Estimates for ideal, clean interfaces

[surrogate r2SCAN+rVV10] BaMoO3(111) [Pm-3m]/CaPdF6(01-12) [R-3] junction (remark: this method failed a lab check: work of separation): work per unit area to separate the interface into two free surfaces = 4.7 J/m²
[surrogate r2SCAN+rVV10] TaSb2(20-1) [C2/m]/Ti(10-10) [P6_3/mmc] junction: work per unit area to separate the interface into two free surfaces = 3.3 J/m²
[surrogate r2SCAN+rVV10] Ta(110)/Si2N2O(010) (sinoite structure) stack (remark: this method failed its lab check): reversible work per unit area to separate the interface into two free surfaces = 2.9 J/m²
[surrogate r2SCAN+rVV10] TiW(110) [Fd-3m] [bcc (110)]/TaAs(001) [I4_1md] junction: work per unit area to separate the interface into two free surfaces = 4.8 J/m²
[surrogate r2SCAN+rVV10] P4/mmm NbRu(101) on I4/mmm Tb2O2Te(102) (remark: this method failed a lab check: work of separation): work per unit area to separate the interface into two free surfaces = 1.8 J/m²
[surrogate r2SCAN+rVV10] Ti6O(0001) [P-31c]/Bi3Se4(0001) [R-3m] junction: work per unit area to separate the interface into two free surfaces = 3.2 J/m²
[surrogate r2SCAN+rVV10] InTe(100) [Fm-3m]/DyH2(110) [Fm-3m] junction: work per unit area to separate the interface into two free surfaces = 1.2 J/m²
[surrogate r2SCAN+rVV10] BaAg2(011) [Imma]/TaSb2(20-1) [C2/m] junction: work per unit area to separate the interface into two free surfaces = 1.3 J/m²